Values estimated by a neural network for possibly hypothetical materials (not calculations)

CaGa3Rh4 (P4/mmm) | ML-r²SCAN (remark: probably metallic, and in good metals electrons carry most of the heat) | minimum lattice thermal conductivity 0.98 W/(m K)